Estimated by a model fitted to DFT

crystal & symmetry & case & method & remark & result \\
\hline
C54 titanium disilicide & - & vacancy-assisted diffusion of substitutional Ta on Si sites & ML-estimated r²SCAN & - & migration barrier 1.62 eV \\
rock salt magnesia & - & vacancy-assisted diffusion of substitutional P on O sites, q = +3 & estimated r²SCAN & - & migration barrier 2.45 eV \\
baddeleyite-type hafnium dioxide & - & Mg-for-Hf substitution neighboring a Mn-for-Hf substitution & estimated HSE06 & shallow levels aren't counted & (2-/3-) CTL below the CBM 3.34 eV \\
4H-silicon carbide & - & interstitial F atom neighboring an interstitial Fe atom & surrogate HSE06 & shallow levels aren't counted & (+/0) CTL above the VBM 1.03 eV \\
ZrSiO4 & I41/amd & Pd migration by the interstitial mechanism, zircon-type, charge +3 & estimated r²SCAN & - & migration barrier 0.81 eV \\
cubic Sc2O3 & Ia-3 & C on Sc's site next to Fe on Sc's site & surrogate HSE06 & shallow levels aren't counted & (3+/2+) CTL below the CBM 5.39 eV \\
anatase titania & - & interstitial Sn diffusion, q = +2 & surrogate HSE06 & - & migration barrier 1.24 eV \\
theta-aluminium oxide & - & Sc-for-Al substitution neighboring a Zn-for-Al substitution & ML-predicted HSE06 & - & binding energy E$_b$ for neutral pair from neutral constituents (positive = bound) 0.12 eV \\